Machine-learning estimates, not calculations

Within estimated r²SCAN+rVV10, Pnma Ni3B(001) on I-42m Zr3GeO8(001) (remark: this method failed a lab check: work of separation) is found to have a work of separation of 1.7 J/m².

Fm-3m LaBi(100) on F-43m CdTe(110) was studied in estimated r²SCAN+rVV10 (remark: this method failed a lab check: work of separation), where its work of separation equals 0.5 J/m².

TbHg(100) (Pm-3m) on a Na3PaF8(110) (I4/mmm) substrate was studied in estimated r²SCAN+rVV10 (remark: this method failed a lab check: work of separation), where its work of separation equals 1.5 J/m².

CaSnO3(01-12) (R-3) on a MoSe2(0001) (P6_3/mmc) substrate was studied in estimated r²SCAN+rVV10, where its work of separation equals 0.4 J/m².

Within estimated r²SCAN+rVV10, MoO2(001) (P4_2/mnm) on a Si2CN4(100) (Aea2) substrate (remark: this method failed a lab check: work of separation) is found to have a work of separation of 1.5 J/m².

Ti3AlC(100) (Pm-3m) on a WSi2(001) (I4/mmm) substrate was studied in estimated r²SCAN+rVV10, where its work of separation equals 3.6 J/m².

IrO2(101) (P4_2/mnm) on a Rh(111) (Fm-3m) substrate was studied in estimated r²SCAN+rVV10, where its work of separation equals 3.2 J/m².

Within estimated r²SCAN+rVV10, P6/mmm YSi2(10-10) on Fm-3m NdTe(100) is found to have a work of separation of 1.1 J/m².

Within estimated r²SCAN+rVV10, the CuPd(110)/TaN-terminated ε-Fe2N-structured Ta2N(−12−11) interface (remark: this method has passed no lab check, and failed one on pairs that react) is found to have a work of separation of 3.9 J/m².

TaNi3(010) (Pmmn) on a BeO(11-20) (P6_3mc) substrate was studied in estimated r²SCAN+rVV10 (remark: this method failed a lab check: work of separation), where its work of separation equals 2.2 J/m².

Within estimated r²SCAN+rVV10, NbIr(101) (P4/mmm) on a CdF2(110) (Fm-3m) substrate (remark: this method failed a lab check: work of separation) is found to have a work of separation of 1.9 J/m².

TaN(11-20) (P-6m2) on a MoC(11-20) (P-6m2) substrate was studied in estimated r²SCAN+rVV10, where its work of separation equals 7.2 J/m².